Estimates for ideal, clean interfaces

With ML-r²SCAN+rVV10, we obtain for M'-GdTaO4(001) covered by rhombohedral MgCN2(01-12) a work of separation of 1.02 J/m².
Calculations on orthorhombic TiGe2(010) covered by fcc Au(111) with ML-r²SCAN+rVV10 yield a work of separation of 2.37 J/m².
Calculations on tetragonal TeO2(110) covered by CrB-type TaB(010) with ML-r²SCAN+rVV10 (remark: this method failed a lab check: work of separation) yield a work of separation of 3.72 J/m².
Calculations on α-Pt2Si(112) covered by cubic YPd3(111) with ML-r²SCAN+rVV10 yield a work of separation of 3.14 J/m².
Calculations on tetragonal ZnSiAs2(110) covered by cubic ZnS(110) with ML-r²SCAN+rVV10 yield a work of separation of 1.43 J/m².
Calculations on Pm-3m YPt3(100) on Pm-3m CuAu3(111) with ML-r²SCAN+rVV10 yield a work of separation of 3 J/m².
Calculations on hexagonal VP(10-10) covered by α-Pt2Si(100) with ML-r²SCAN+rVV10 yield a work of separation of 2.67 J/m².
Calculations on a Hf(0001) coating on LaB6(111) with ML-r²SCAN+rVV10 (remark: this method has passed no lab check, and failed one on pairs that react) yield a work of separation of 3.06 J/m².
With ML-r²SCAN+rVV10, we obtain for TiO2(110) (P4_2/mnm) covered by tetragonal ScVO4(100) a work of separation of 0.82 J/m².
Calculations on orthorhombic SrHfO3(010) covered by tetragonal InGaAs2(100) [zincblende (110)] with ML-r²SCAN+rVV10 yield a work of separation of 0.74 J/m².
With ML-r²SCAN+rVV10, we obtain for P6/mmm ZrB2(11-20) on P-3m1 SrMg2N2(10-11) (remark: this method failed a lab check: work of separation) a work of separation of 1.9 J/m².
Calculations on Ruddlesden-Popper Ba2ZrS4(001) covered by cubic ScS(100) with ML-r²SCAN+rVV10 (remark: this method failed a lab check: work of separation) yield a work of separation of 0.71 J/m².
With ML-r²SCAN+rVV10, we obtain for rhombohedral Bi2Te3(0001) covered by trigonal ZrSe2(0001) a work of separation of 0.24 J/m².
With ML-r²SCAN+rVV10, we obtain for trigonal CaZn2P2(0001) covered by tetragonal CuInSe2(101) a work of separation of 0.59 J/m².
With ML-r²SCAN+rVV10, we obtain for I-42d CuAlS2(110) on Fd-3m La2Zr2O7(110) a work of separation of 0.98 J/m².
Calculations on hexagonal TaB2(0001) covered by cubic Fe4N(111) with ML-r²SCAN+rVV10 yield a work of separation of 5.13 J/m².